Surrogate-model predictions

zircon, ZrSiO4, S_int carrying total charge -2 by surrogate HSE06 → migration barrier 0.45 eV